At the ML-r2SCAN meta-GGA level, RbSiAsTe in R3 (at 300 K) shows an isotopically pure lattice thermal conductivity of 0.42 W/(m K).
According to ML-r2SCAN meta-GGA, As8Ge3Ra2Rb2Zn3 in #122 (temp. 300 K) has an isotopically pure lattice thermal conductivity of 0.85 W/(m K).
According to ML-r2SCAN meta-GGA, AlCOSc in #29 (temperature: 300) has a Tr(κL)/3 of the isotopically pure material at 300 K (BTE, r2SCAN functional) of 22.1 W/(m K).
According to ML-r2SCAN meta-GGA, ordered Zr3Si0.5Ge0.5O8 in #164 has a Tr(κL)/3 of the isotopically pure material at 300 K (BTE, r2SCAN functional) of 3.7 W/(m K).
According to ML-r2SCAN meta-GGA, O13Pb4Sn2TeTi in #14 (temperature: 300) has a Tr(κL)/3 of the isotopically pure material at 300 K (BTE, r2SCAN functional) of 1.09 W/(m K).
According to ML-r2SCAN meta-GGA, Ag2GaGdO12Te2Zn2 in #142 (temperature: 300) has a Tr(κL)/3 of the isotopically pure material at 300 K (BTE, r2SCAN functional) of 2.18 W/(m K).
At the ML-r²SCAN+U level, GaO5Ti2 in #15 (temp. 300 K) shows an isotopically pure lattice thermal conductivity of 4.0 W/(m K).
According to ML-r2SCAN meta-GGA, Ga5P3SeTe2 in #25 (temp. 300 K) has an isotopically pure lattice thermal conductivity of 11.1 W/(m K).
According to ML-r2SCAN meta-GGA, copper thiophosphate in #31 has a Tr(κL)/3 of the isotopically pure material at 300 K (BTE, r2SCAN functional) of 4.6 W/(m K).
According to ML-r²SCAN+rVV10, La2Te5Zr in #62 (temperature: 300) has a Tr(κL)/3 of the isotopically pure material at 300 K (BTE, r2SCAN functional) of 1.23 W/(m K).
At the ML-r²SCAN+rVV10 level, Cu2HgGeS4 in I-42m shows a Tr(κL)/3 of the isotopically pure material at 300 K (BTE, r2SCAN functional) of 1.73 W/(m K).
At the ML-r2SCAN meta-GGA level, DyPSZn in #166 (temp. 300 K) shows an isotopically pure lattice thermal conductivity of 6.1 W/(m K).
At the ML-r2SCAN meta-GGA level, ordered GeSe0.5S1.5 in #227 (temperature: 300) shows a Tr(κL)/3 of the isotopically pure material at 300 K (BTE, r2SCAN functional) of 3.6 W/(m K).
At the ML-r²SCAN+D4 level, WO2Br2 in Cc shows a Tr(κL)/3 of the isotopically pure material at 300 K (BTE, r2SCAN functional) of 3.5 W/(m K).
According to ML-r2SCAN meta-GGA, Ag11H22C18Se9N6O9 in #15 (temp. 300 K) has an isotopically pure lattice thermal conductivity of 0.69 W/(m K).
According to ML-r2SCAN meta-GGA, Ba3La2N6U in #12 has a Tr(κL)/3 of the isotopically pure material at 300 K (BTE, r2SCAN functional) of 2.20 W/(m K).